LiO$_3$Ta (R-3c), O self-interstitial by ML-r2SCAN with HSE06 band edges (remark: further charges may be stable) → transition level above valence band (0/-1) 2.69 eV
MgAu2Cl8 (P21/c), interstitial Cl by ML-HSE (remark: further charges may be stable) → transition level above valence band (0/-1) 2.06 eV
wurtzite-kesterite Ag$_2$S$_4$SnZn, Tb substitutional on Sn by ML-DD-RSH-CAM (remark: further charges may be stable; 4f levels left out) → transition level above valence band (0/-1) 0.55 eV
ordered MnTe$_{0.5}$Se$_{0.5}$ (Cm), Te on the Mn site by ML-DD-RSH-CAM (remark: further charges may be stable) → transition level above valence band (0/-1) 1.62 eV
BP (F-43m), Ge substitutional on P by ML-r2SCAN with HSE06 band edges (remark: further charges may be stable) → transition level above valence band (0/-1) 0.30 eV
S$_6$Sb$_3$Sc (P2$_1$/m), Sb vacancy by ML-r2SCAN+rVV10 with HSE06 band edges (remark: further charges may be stable) → transition level above valence band (0/-1) 0.12 eV
GeSi2O6 (C2/c), Sb on Ge's site by ML-HSE (remark: further charges may be stable) → transition level above valence band (0/-1) 4.08 eV
Ca(SCN)2 (C2/c), O on N's site by ML-HSE (remark: further charges may be stable) → transition level above valence band (0/-1) 3.01 eV